These calculated values have been blurred a little, so none is exact

## monoclinic HfO2 (space group P21/c, No. 14), point defect Sn(Hf)
approximate HSE06 results
E(0/-2) - E_VBM: 4.59 eV

## corundum Al2O3 (space group R-3c, No. 167), interstitial K diffusion, q = +1
approximate HSE06 results
migration energy in the (0 0 1) plane: 3.19 eV

## monoclinic ordered Hf0.5Zr0.5O2 (space group Pc, No. 7), La(Hf)–La(Hf), ordered mixed crystal
approximate HSE06 results
remark: the host may rearrange around La_Hf–La_Hf(+2); the host may rearrange around La_Hf–La_Hf(0); La_Hf–La_Hf can rearrange into a lower defect
E(+2/0) - E_VBM: 0.16 eV

## monoclinic ZrO2 (space group P21/c), Hf on Zr's site next to interstitial H
approximate HSE06 results
binding energy for Fermi level at the host's own trapped hole's level (isolated defects minus complex): -0.06 eV